Ge2Pb2Te5 [Pna2_1]
functional: ML-r2SCAN
mean κ_lat at room temperature with no phonon–isotope scattering (r2SCAN phonon BTE): 0.42 W/m-K

Ag6BiS6Y [R3c]
functional: ML-r2SCAN+rVV10
remark: without LO-TO splitting
highest optical phonon frequency at Γ: 327 1/cm